Output of a DFT surrogate for known or invented materials.

ML-DFT-r2SCAN predicts that K2TiSnBr2O10 [R3] has a hole effective mass m<sub>h</sub>* in the (001) plane of 10.1 m_0.